Learned estimates of DFT results for known or invented materials.

Crystal	Space group	Functional	ab-plane effective electron mass [m_e]
zinc cobalt oxide ZnCo3O7	R-3, no. 148	ML-r²SCAN+U	5.8
RbKB2Cl8	R-3, no. 148	ML-r²SCAN+rVV10	0.75
lead chromium plutonium oxide PbCrPuO6	P-31c, no. 163	ML-r²SCAN	9.9
ZnSnTeO6	P-31c, no. 163	ML-r²SCAN	0.244